Estimated by a model fitted to DFT

compound  method  remark  work of separation per unit area [J/m2]
MgBr2(0001) (P-3m1) covered by NbGa3(101) (I4/mmm)  ML-predicted r2SCAN+rVV10  this method failed a lab check: work of separation  0.25
P63/mmc Ti2AlN(0001) on Pm-3m PrCd(100)  ML-predicted r2SCAN+rVV10  -  2.7